# Estimates from a network trained on simulations for real and hypothetical materials (not calculations)

Q: What does ML-r2SCAN give for Y4AgPt3 (Pmm2)?
A: The interband ε_2 at 1.5 eV is 16.2.